# Surrogate-model predictions for real and hypothetical materials (not calculations)

A (001) slab of CsCd4As3 (space group #123) (from the bulk band edges) was studied in ML-HSE06, where its EA equals 1.26 eV. Within ML-r2SCAN, SmPt2Be (space group #62) is found to have an unscreened Drude ħω_p of 3.58 eV.